Estimates for ideal, clean interfaces

At the ML-estimated r2SCAN+rVV10 level, CuPd(110) bonded to W₂C(101) (remark: this method has passed no lab check, and failed one on pairs that react) shows an interface separation energy of 3.73 J/m^2. According to ML-estimated r2SCAN+rVV10, cubic ScPd₃(110) on top of cubic MgAl₂O₄(100) (remark: this method failed a lab check: work of separation) has a work of separation per unit area of 2.62 J/m^2. At the ML-estimated r2SCAN+rVV10 level, monoclinic TaSb₂(20-1) on top of cubic Fe(111) shows a work of separation per unit area of 2.34 J/m^2. According to ML-estimated r2SCAN+rVV10, C2/m Nb2Se(100) on Pnma HfSi(001) has a work of separation per unit area of 2.01 J/m^2. At the ML-estimated r2SCAN+rVV10 level, tetragonal Nb₅Si₃(100) on top of tetragonal FePt(001) shows a work of separation per unit area of 4.62 J/m^2. According to ML-estimated r2SCAN+rVV10, Pnma Cr3C2(001) on Ama2 Sr2SnS4(100) (remark: this method failed a lab check: work of separation) has a work of separation per unit area of 1.88 J/m^2. At the ML-estimated r2SCAN+rVV10 level, NaTl-type LiGa(110) on top of hexagonal Cr₂AlC(0001) shows a work of separation per unit area of 3.21 J/m^2. At the ML-estimated r2SCAN+rVV10 level, F-43m BeTe(110) on P-6m2 InSe(0001) shows a work of separation per unit area of 0.17 J/m^2. According to ML-estimated r2SCAN+rVV10, tetragonal HfSiS(001) on top of tetragonal WSi₂(001) has a work of separation per unit area of 0.93 J/m^2. According to ML-estimated r2SCAN+rVV10, Im-3m Nb(111) on F-43m GaAs(100) (remark: this method failed a lab check: work of separation) has a work of separation per unit area of 3.53 J/m^2. At the ML-estimated r2SCAN+rVV10 level, Pca21 ZrO2(100) on R-3 BaSnF6(01-12) shows a work of separation per unit area of 1.11 J/m^2. According to ML-estimated r2SCAN+rVV10, zircon-type ZrSiO₄(100) on top of cubic CsBr(110) has a work of separation per unit area of 0.68 J/m^2. At the ML-estimated r2SCAN+rVV10 level, tetragonal Mo₅Si₃(101) on top of orthorhombic Sr₂Sn(100) (remark: this method failed a lab check: work of separation) shows a work of separation per unit area of 1.9 J/m^2. At the ML-estimated r2SCAN+rVV10 level, tetragonal SrMoO₄(001) on top of cubic YN(100) shows a work of separation per unit area of 0.72 J/m^2. At the ML-estimated r2SCAN+rVV10 level, tetragonal CsN₃(110) on top of tetragonal Ag₂BaGeS₄(110) shows a work of separation per unit area of 0.57 J/m^2. At the ML-estimated r2SCAN+rVV10 level, cubic NbC(100) on top of monoclinic ZrTe₃(001) shows a work of separation per unit area of 0.75 J/m^2.